| Compound | Space group | Method | Bulk modulus [GPa] |
|---|---|---|---|
| thallium nickel oxide Tl2Ni2O7 | P21/m, #11 | ML-r2SCAN+U | 145 |
| NiAg2Bi6 intermetallic | P-31m, #162 | ML-r2SCAN+rVV10 | 64 |